glassy Mg₂₂Te₂₀.₇B₂.₂O₃₁.₄N₂₃.₆ was studied in ML-DFT-r2SCAN (remark: a learned potential made the glass), where its static k value equals 15.1.

glassy In₂₆.₄Sn₇.₄Nb₃.₃O₆₂.₈ was studied in ML-DFT-r2SCAN (remark: a learned potential made the glass), where its static k value equals 17.0.

glassy NbInTeSe (atomic ratio Nb:In:Te:Se = 8:5:5:82) was studied in ML-DFT-r2SCAN (remark: a learned potential made the glass), where its static k value equals 12.8.

amorphous Hf86Nb14 oxide was studied in ML-DFT-r2SCAN (remark: a learned potential made the glass), where its static k value equals 20.0.